Properties predicted by machine learning for real and hypothetical materials

compound & symmetry & case & functional & remark & result \\
\hline
CrGaReC & P-6m2 & - & ML-r2SCAN & - & electrical resistivity at 300 K 44.7 μΩ cm \\
YZn2Si2(103) surface & I4/mmm & - & ML-r2SCAN & - & work function φ 4.16 eV \\
glassy Co–Si–B (60 at.% Co, 16 at.% Si and 24 at.% B) & - & - & ML-r2SCAN & a learned potential made the glass; the modulus is about 15% above a fully relaxed glass's & modulus of elasticity 203 GPa \\
Sr2ThSi4O12(201) surface & P4/nbm & from the bulk band edges & ML-HSE06 & - & ionization potential 7.71 eV \\
Zr2InS & P6/m & - & ML-r2SCAN, quasi-harmonic to first order & - & r2SCAN-calculated average linear thermal expansivity at T = 300 K 10.0 ×10⁻⁶ K⁻¹ \\
Ag (silver) & P6_3/mmc & Pt as a dilute alloying solute & ML-r2SCAN & - & solution energy referenced to the solute's elemental chemical potential 0.01 eV \\
interface of In0.5Ga0.5P with InAs0.75Sb0.25, strained to AlAs (001) & - & - & ML-HSE06 + spin-orbit coupling & this method failed a lab check & barrier height for electrons going from In0.5Ga0.5P to InAs0.75Sb0.25 -0.71 eV \\
LaNbO4(010) [C2/c]/CaGeN2(110) [I-42d], coincidence cell 2 & - & - & ML-r2SCAN+rVV10 & this method failed a lab check & work of separation 1.33 J/m2 \\
Ti2WC3 & C2/m & - & ML-r2SCAN & - & shear modulus G 223 GPa \\
BiSnTe2I & Pnma & - & ML-r2SCAN+rVV10 & - & shear modulus G 11.3 GPa \\
Ba3ZnPtO6 & R-3c & point defect Cl_O & ML-r2SCAN with HSE06 band edges & further charges may be stable & trap level Et − Ev (0/+1) 2.18 eV \\
Pb3NdGaTi3O12 & Cm & - & ML-r2SCAN & - & formation energy per atom -2.64 eV atom⁻¹ \\
glassy Ta0.43Hf0.34K0.23Ox & - & - & ML-r2SCAN with HSE06's shift & a learned potential made the glass; this method failed a lab check & predicted Tauc gap 4.94 eV \\
Sr18NiTi6Ge2O36 & Fmmm & pair of Ti_Ni and Ni_Ti antisite defects, charge: 0 & ML-r2SCAN & - & formation energy of a pair of neighbouring anti-site defects 0.17 eV \\
Bi(0001)/orthorhombic perovskite-structured YAlO3(100) & - & - & ML-r2SCAN+rVV10 with HSE06 band edges & - & n-type Schottky barrier height 3.62 eV \\
Ca3SeO6 & Pm & - & ML-r2SCAN+rVV10 & - & incompressibility 128 GPa \\
interface of Ba0.5Pb0.5SnO3 with PbZr0.25Sn0.75O3, strained to PbHf0.75Sn0.25O3 (001) & - & - & an ML model of a dielectric-dependent hybrid + spin-orbit coupling & this method failed a lab check & barrier height for electrons going from Ba0.5Pb0.5SnO3 to PbZr0.25Sn0.75O3 1.17 eV \\
Pa(HPO3)2 & P-3m1 & - & ML-r2SCAN+rVV10 & - & effective mass (holes) 31.5 m_0 \\
UNb6TeP3Ru & P-62m & - & ML-r2SCAN & - & predicted band gap Eg 0.00 eV \\
CuPd(110)/GeO2(0001) (quartz type) & - & - & ML-r2SCAN+rVV10 & this method failed a lab check & work of separation 0.47 J/m2 \\
interface of La0.5Y0.5Al0.5In0.5O3 with CaHfO3, strained to SrSnO3 (001) & - & - & an ML model of a dielectric-dependent hybrid + spin-orbit coupling & this method failed a lab check & barrier height for holes going from La0.5Y0.5Al0.5In0.5O3 to CaHfO3 0.34 eV \\
Ag6TaNbS8 & P-4m2 & 300 K & ML-r2SCAN+rVV10 & - & lattice contribution to thermal conductivity in the isotopically pure limit 1.53 W m-1 K-1 \\
a-ZrO2/Be3Pb interface & - & - & ML-r2SCAN & a learned potential made the glass; this method failed a lab check & gate electrode EWF 3.67 eV \\
Li5AlSi2O8 & C2 & - & ML-r2SCAN+U & without LO-TO splitting & highest phonon wavenumber at q = 0 (without LO–TO splitting) 1027 1/cm \\